Within ML-r2SCAN with spin–orbit coupling, Sc₂TeO₆ in P4₂/mnm, No. 136 is found to have a r2SCAN band gap with spin-orbit coupling of 3.20 eV. Within ML-r2SCAN+rVV10, LaY3Sc2Te9 in P-1 is found to have a Poisson's ratio of 0.269.